{"formula": "O₅PSb₂", "sg": "Pnma, no. 62", "case": "antimony–phosphorus anti-site defect pair, charge: 0", "xc": "ML-r²SCAN+U", "swap energy ΔE_swap for two nearby atoms [eV]": 2.83}
{"formula": "largely disordered Zn3Pt on amorphous HfO2 with 4.5 O/nm² between them", "xc": "ML-r2SCAN", "remark": "a learned potential made the glass; this method failed a lab check", "effective workfunction Φ_eff [eV]": 4.68}